Surrogate-model predictions

Fm-3m KI(110) on R-3m BaGeF6(10-10) | ML-estimated r2SCAN+rVV10 | work of separation: 0.4 J/m^2
C2/c Ta6S(001) on Cmcm BaCu4S3(010) | ML-estimated r2SCAN+rVV10 (remark: this method failed a lab check: work of separation) | work of separation: 2.2 J/m^2
Ni2Si(001) covered by MoC(11-20) | ML-estimated r2SCAN+rVV10 | work of separation: 4.8 J/m^2
TaNi3(100) covered by Zr2Si(211) | ML-estimated r2SCAN+rVV10 | work of separation: 4.1 J/m^2